Output of a DFT surrogate for possibly hypothetical materials

Task: estimate the ML-r2SCAN result for Cr₄ScTi (space group No. 216).
Answer: bare plasma frequency ω_pl 3.44 eV

Task: estimate the ML-r2SCAN+rVV10 with HSE06 band edges result for Pd₅B₂(100) (C2/c) on top of HfZrO₄(001) (P1̄) [baddeleyite (001)] (remark: this method failed a lab check).
Answer: E_c − E_F at the interface 1.53 eV

Task: estimate the ML-r2SCAN+rVV10 result for a KNa₂(310) slab (space group No. 227).
Answer: surface energy σ 0.23 J/m^2

Q: What does ML-r2SCANh give for As₆O₁₆Sr (space group No. 8)?
A: The high-frequency dielectric constant is 3.20.

Task: estimate the ML-r2SCAN+rVV10 result for Br₆LiSnY (space group No. 62).
Answer: m_h 2.16 m0

Task: estimate the ML-r2SCAN+rVV10 result for CsGa₂In₂Pt₃ (space group No. 99).
Answer: bulk modulus 39.7 GPa

Task: estimate the ML-HSE06 result for a N₂OSr₄(010) slab (space group No. 2) (from the bulk band edges).
Answer: valence band maximum below the vacuum level 2.55 eV

Task: estimate the ML-r2SCAN result for Be₂F₇H₄Li₂N (space group No. 62).
Answer: high-frequency dielectric constant 1.87

Q: What does ML-r2SCAN+rVV10 with HSE06 band edges give for Sb(0001) on LaOBr(001) (matlockite structure)?
A: The E_c − E_F at the interface is 1.75 eV.

Task: estimate the ML-r2SCAN+rVV10 result for Cr₃LaO₁₂Y (space group No. 42).
Answer: estimated E_gap 2.62 eV

Q: What does ML-r2SCAN+rVV10 give for Au₂Ca₆Sb₂Sn₃Zr (space group No. 119)?
A: The enthalpy of formation is -0.89 eV atom⁻¹.

Q: What does ML-r2SCAN give for an AlAu₂Mn(101̄0) slab (space group No. 176)?
A: The WF is 4.58 eV.

Task: estimate the ML-r2SCAN with HSE06 band edges result for Hᵢ in HfO₄Tl₄ (space group No. 86) (remark: further charges may be stable).
Answer: (0/−1) level relative to the valence band maximum 2.03 eV

Q: What does ML-r2SCAN+rVV10 give for Sb2Ir (space group P-3m1)?
A: The mean linear CTE at room temperature is 8.1 ppm/K.

Q: What does ML-r2SCAN+rVV10 give for TiSi(110) (Pnma) on a CoSi₂(110) (Fm3̄m) substrate, coincidence cell 4 (remark: this method failed a lab check)?
A: The work per unit area to separate the interface into two free surfaces is 3.06 J/m^2.

Q: What does ML-r2SCAN+rVV10 with HSE06 band edges give for Cd(101̄0) (P6₃/mmc) on top of ZrO₂(100) (P4₂/nmc) (remark: this method failed a lab check)?
A: The E_c − E_F at the interface is 1.71 eV.